Compound	Method	Remark	E [GPa]
amorphous (HfO2)0.96(SiO2)0.04	ML-r2SCAN+rVV10	a learned potential made the glass	149